C2/m NbAs2(001)/P42/mnm TiO2(110) | ML-r2SCAN+rVV10 (remark: this method failed a lab check) | work of separation: 1.67 J/m²
ZnGaNi4Rh2 [I4/mmm], neutral Ni vacancy, Ni-rich | ML-r2SCAN | formation energy: 1.17 eV
P63/mmc AuSn(0001)/Pnma Sr3GeO(010) | ML-r2SCAN+rVV10 (remark: this method failed a lab check) | work of separation: 1.55 J/m²
NiGaAlS4 [P4122, No. 91], Al interstitial migration, ion charge: 2, path: the easiest | ML-r2SCAN+rVV10 on a learned potential's paths | migration barrier: 0.87 eV
GdScB4Os3Pt3 [Cmcm, No. 63] | ML-PBEsol | phonon-limited resistivity at 300 K: 46.1 μΩ cm
(010) ZnIn2HfN4 surface [Pmn21, No. 31] | ML-r2SCAN+rVV10 | surface energy: 1.51 J/m2
MgSn2As2 [R-3m, No. 166] | ML-r2SCAN | phonon-limited resistivity at 300 K: 59 μΩ cm
As0.38Te0.4S0.22 glass | ML-r2SCAN+rVV10 (remark: a learned potential made the glass) | Young's modulus: 18.3 GPa